# A fitted model's guesses

Compound & Functional & Remark & φ_Bn [eV] \\
\hline
1L-phosphorene in contact with Rh (100) & ML-r²SCAN+rVV10 with HSE06 band edges & this method failed a lab check & 0.38 \\
1L-WSi₂N₄ in contact with TaSe₂ & ML-r²SCAN+rVV10 with HSE06 band edges & this method failed a lab check & 2.33 \\
1L-SnS in contact with NbN (100) & ML-r²SCAN+rVV10 with HSE06 band edges & this method failed a lab check & 0.53 \\
1L-α-In₂Se₃ (tetrahedral In down) in contact with Y (0001) & ML-r²SCAN+rVV10 with HSE06 band edges & this method failed a lab check & 0.39 \\
1L-Sb₂Te₃ in contact with Td-WTe₂ & ML-r²SCAN+rVV10 with HSE06 band edges & this method failed a lab check & 0.29 \\
1L-arsenene in contact with W (111) & ML-r²SCAN+rVV10 with HSE06 band edges & this method failed a lab check & 1.19 \\
1L-SnS₂ in contact with Rh (111) & ML-r²SCAN+rVV10 with HSE06 band edges & this method failed a lab check & 0.43 \\
1L-MoSi₂N₄ in contact with HfN (100) & ML-r²SCAN+rVV10 with HSE06 band edges & this method failed a lab check & -0.15 \\
1L-SnO in contact with Co (101̄0) & ML-r²SCAN+rVV10 with HSE06 band edges & this method failed a lab check & 1.78 \\
1L-BiOI in contact with ZrC (100) & ML-r²SCAN+rVV10 with HSE06 band edges & this method failed a lab check & -0.48 \\
1L-h-BN in contact with HfSiS & ML-r²SCAN+rVV10 with HSE06 band edges & this method failed a lab check & 3.63 \\
monolayer SnS2 on Ni(111) & ML-r²SCAN+rVV10 with HSE06 band edges & this method failed a lab check & 0.33 \\
1L-MoSe₂ in contact with Ta₂Se & ML-r²SCAN+rVV10 with HSE06 band edges & this method failed a lab check & 0.29 \\
1L-WSSe (Se side down) in contact with TiN (110) & ML-r²SCAN+rVV10 with HSE06 band edges & this method failed a lab check & 0.47 \\
1L-PdS₂ in contact with Nb₂CS₂ & ML-r²SCAN+rVV10 with HSE06 band edges & this method failed a lab check & 1.51 \\
1L-SnO in contact with Zn (101̄0) & ML-r²SCAN+rVV10 with HSE06 band edges & this method failed a lab check & 1.80 \\
1L-Bi₂Se₃ in contact with Ag (110) & ML-r²SCAN+rVV10 with HSE06 band edges & this method failed a lab check & -0.89 \\
1L-Sb₂Te₃ in contact with CoSi₂ (110) & ML-r²SCAN+rVV10 with HSE06 band edges & this method failed a lab check & -0.12 \\
1L-WSSe (S side down) in contact with Y (0001) & ML-r²SCAN+rVV10 with HSE06 band edges & this method failed a lab check & 0.61 \\
1L-arsenene in contact with Cd (0001) & ML-r²SCAN+rVV10 with HSE06 band edges & this method failed a lab check & 0.49 \\
1L-α-In₂Se₃ (tetrahedral In down) in contact with Mg (0001) & ML-r²SCAN+rVV10 with HSE06 band edges & this method failed a lab check & 0.07 \\
1L-InSe in contact with Ru (112̄0) & ML-r²SCAN+rVV10 with HSE06 band edges & this method failed a lab check & 1.03 \\
1L-HfSe₂ in contact with PdTe₂ & ML-r²SCAN+rVV10 with HSE06 band edges & this method failed a lab check & 0.27 \\
1L-PtSe₂ in contact with TiN (110) & ML-r²SCAN+rVV10 with HSE06 band edges & this method failed a lab check & 0.80 \\
1L-PbI₂ in contact with 1T-TaSe₂ & ML-r²SCAN+rVV10 with HSE06 band edges & this method failed a lab check & 0.73 \\
1L-PdSe₂ in contact with IrO₂ (110) & ML-r²SCAN+rVV10 with HSE06 band edges & this method failed a lab check & 1.27 \\
monolayer MoSSe (S side down) on RuAl(110) & ML-r²SCAN+rVV10 with HSE06 band edges & this method failed a lab check & 0.67 \\
1L-WSi₂N₄ in contact with Nb₂CS₂ & ML-r²SCAN+rVV10 with HSE06 band edges & this method failed a lab check & 2.37 \\
1L-arsenene in contact with CoSi₂ (111) & ML-r²SCAN+rVV10 with HSE06 band edges & this method failed a lab check & 0.83 \\
1L-GaTe in contact with In (001) & ML-r²SCAN+rVV10 with HSE06 band edges & this method failed a lab check & 0.51 \\
1L-GaTe in contact with MoSi₂ (110) & ML-r²SCAN+rVV10 with HSE06 band edges & this method failed a lab check & 0.49 \\
1L-BiOBr in contact with Cd (0001) & ML-r²SCAN+rVV10 with HSE06 band edges & this method failed a lab check & -0.45 \\